Machine-learning estimates, not calculations

Fd-3m ZrW2(110) on F-43m GaN(110)
functional: surrogate r2SCAN+rVV10
remark: this method failed a lab check: work of separation
work of separation per unit area: 3.81 J/m^2

cubic antiperovskite K3AuO(110) on an orthorhombic RuP2(010) substrate
functional: surrogate r2SCAN+rVV10
work of separation per unit area: 0.59 J/m^2

P-6m2 TaN(10-10) on Fm-3m Mg2Si(110)
functional: surrogate r2SCAN+rVV10
remark: this method failed a lab check: work of separation
work of separation per unit area: 1.49 J/m^2

η′-Cu6Sn5(100) on a marcasite-type CuSe2(010) substrate
functional: surrogate r2SCAN+rVV10
work of separation per unit area: 1.15 J/m^2

R-3m RbLaSe2(10-14) on R-3c GaBO3(10-11)
functional: surrogate r2SCAN+rVV10
work of separation per unit area: 1.11 J/m^2

orthorhombic YSi(001) on a monoclinic V2Se9(110) substrate
functional: surrogate r2SCAN+rVV10
remark: this method failed a lab check: work of separation
work of separation per unit area: 1.94 J/m^2

orthorhombic Zr3AlN(001) on a cubic CsBr(110) substrate
functional: surrogate r2SCAN+rVV10
remark: this method failed a lab check: work of separation
work of separation per unit area: 0.77 J/m^2

monoclinic NbAs2(001) on a cubic CaF2(110) substrate
functional: surrogate r2SCAN+rVV10
remark: this method failed a lab check: work of separation
work of separation per unit area: 0.94 J/m^2

L21 Co2FeSi(111) on a trigonal ZrTe2(0001) substrate
functional: surrogate r2SCAN+rVV10
work of separation per unit area: 1.89 J/m^2

Pbca HfO2(011) on Pbcm TlF(100)
functional: surrogate r2SCAN+rVV10
work of separation per unit area: 0.64 J/m^2

Ba(110) on SiC(11−20) (4H structure)
functional: surrogate r2SCAN+rVV10
remark: this method failed its lab check
interface separation energy: 1.9 J/m^2

tetragonal TaAs(001) on a trigonal SiTe2(10-10) substrate
functional: surrogate r2SCAN+rVV10
work of separation per unit area: 3.18 J/m^2

P-3m1 Ge2Sb2Te5(0001) on P63/mmc SrIn2P2(0001)
functional: surrogate r2SCAN+rVV10
work of separation per unit area: 1.06 J/m^2

cubic ZrC(100) on a monoclinic BiScO3(010) substrate
functional: surrogate r2SCAN+rVV10
remark: this method failed a lab check: work of separation
work of separation per unit area: 1.82 J/m^2

hexagonal TiSe(10-10) on a tetragonal Ag2BaGeS4(001) substrate
functional: surrogate r2SCAN+rVV10
remark: this method failed a lab check: work of separation
work of separation per unit area: 1.06 J/m^2

hexagonal Pd2Si(11-21) on an orthorhombic PbO(100) substrate
functional: surrogate r2SCAN+rVV10
remark: this method failed a lab check: work of separation
work of separation per unit area: 0.67 J/m^2

P42/mnm CoF2(100) on Fm-3m CaF2(110)
functional: surrogate r2SCAN+rVV10
work of separation per unit area: 0.54 J/m^2

tetragonal Ta2B(101) on a rhombohedral KLaTe2(0001) substrate
functional: surrogate r2SCAN+rVV10
remark: this method failed a lab check: work of separation
work of separation per unit area: 0.56 J/m^2

cubic Ir(110) on a cubic TaIr3(100) substrate
functional: surrogate r2SCAN+rVV10
work of separation per unit area: 6.04 J/m^2

CsCl-type LiTl(111) on a tetragonal Mo3B2(110) substrate
functional: surrogate r2SCAN+rVV10
work of separation per unit area: 2.57 J/m^2

AgMg(110) on ReB2(11−20) (rhenium diboride type)
functional: surrogate r2SCAN+rVV10
remark: this method has passed no lab check, and failed one on pairs that react
interface separation energy: 2.95 J/m^2

cubic GeTe(100) on a cubic TiPtGe(100) substrate
functional: surrogate r2SCAN+rVV10
work of separation per unit area: 1.9 J/m^2

cubic ScB12(100) on an orthorhombic Ba2ZnBi2(010) substrate
functional: surrogate r2SCAN+rVV10
remark: this method failed a lab check: work of separation
work of separation per unit area: 1.32 J/m^2

I4/mcm V5Si3(101) on P63/mmc Ta2AlC(0001)
functional: surrogate r2SCAN+rVV10
work of separation per unit area: 4.95 J/m^2